Q: What does ML-HSE06 give for amorphous C52Sb21Te22Se5 (remark: a learned potential made the glass)?
A: The estimated band gap excluding tail states is 1.85 eV.

Task: estimate the ML-HSE06 result for amorphous Si13As13Ga6Te68 (remark: a learned potential made the glass).
Answer: estimated band gap excluding tail states 1.44 eV